Machine-learning estimates, not calculations

MAX-phase Ti2GaN(0001) deposited on hexagonal Co(0001) by ML-r2SCAN+rVV10 -> work of separation 5.34 J/m²
Co(0001) on top of Ti-ended TiB2(0001) by ML-r2SCAN+rVV10 (remark: this method has passed no lab check, and failed one on pairs that react) -> work of separation 5.27 J/m²
hexagonal Zr(10-10) deposited on tetragonal TaP(103) by ML-r2SCAN+rVV10 -> work of separation 4.34 J/m²
cubic ScB12(110) deposited on face-centered cubic Pt(111) by ML-r2SCAN+rVV10 -> work of separation 4.59 J/m²
trigonal AlPO4(10-10) deposited on orthorhombic Si2N2O(110) by ML-r2SCAN+rVV10 -> work of separation 1.61 J/m²
cubic Laves phase PrMg2(100) deposited on tetragonal TaP(001) by ML-r2SCAN+rVV10 -> work of separation 3.25 J/m²
orthorhombic Cr3C2(100) deposited on hexagonal NbN(10-10) by ML-r2SCAN+rVV10 -> work of separation 3.88 J/m²
rhombohedral CaCN2(01-12) deposited on rhombohedral MnTiO3(0001) by ML-r2SCAN+rVV10 -> work of separation 0.93 J/m²
Fm-3m NbN(100) on F-43m ScPtSb(110) by ML-r2SCAN+rVV10 (remark: this method failed a lab check: work of separation) -> work of separation 1.74 J/m²
Fm-3m Cu(100) on Fm-3m AcH2(111) by ML-r2SCAN+rVV10 -> work of separation 1.85 J/m²
P63/mmc Re(0001) on P4/mmm FeNi(101) by ML-r2SCAN+rVV10 -> work of separation 4.91 J/m²
rhombohedral InSe(0001) deposited on hexagonal MnTe(0001) by ML-r2SCAN+rVV10 -> work of separation 0.29 J/m²
I4/mmm TiH2(112) on I4/mmm La2BiO2(103) by ML-r2SCAN+rVV10 -> work of separation 1.55 J/m²
C2/m As2Te3(201) on Fm-3m MnS(100) by ML-r2SCAN+rVV10 -> work of separation 0.42 J/m²
hexagonal Co(10-10) deposited on orthorhombic ZrPtGe(100) by ML-r2SCAN+rVV10 -> work of separation 3.98 J/m²
tetragonal Mo2B(001) deposited on cubic Ir(110) by ML-r2SCAN+rVV10 -> work of separation 6.07 J/m²
Pnma CoB(001) on Pnma Nb2C(100) by ML-r2SCAN+rVV10 -> work of separation 5.49 J/m²
MgCu2-type YNi2(110) deposited on B2 SmRh(110) by ML-r2SCAN+rVV10 -> work of separation 3.15 J/m²
tetragonal TaP(001) deposited on MgCu2-type ScNi2(111) by ML-r2SCAN+rVV10 -> work of separation 4.81 J/m²
CuPd(110) on Ga2O3(0001) (corundum structure) by ML-r2SCAN+rVV10 (remark: this method failed a lab check: a work of adhesion's change between two substrates) -> work of separation 1.52 J/m²
orthorhombic CrB(010) deposited on SnSe(111) (Cmcm) by ML-r2SCAN+rVV10 (remark: this method failed a lab check: work of separation) -> work of separation 2.69 J/m²
B2 LiTl(110) deposited on cubic ZrOS(110) by ML-r2SCAN+rVV10 (remark: this method failed a lab check: work of separation) -> work of separation 1.12 J/m²
rhombohedral HgIn(10-14) deposited on hexagonal CaAgAs(0001) by ML-r2SCAN+rVV10 (remark: this method failed a lab check: work of separation) -> work of separation 1.2 J/m²
tetragonal BaMoO4(001) deposited on orthorhombic Sr3P4(110) by ML-r2SCAN+rVV10 -> work of separation 0.85 J/m²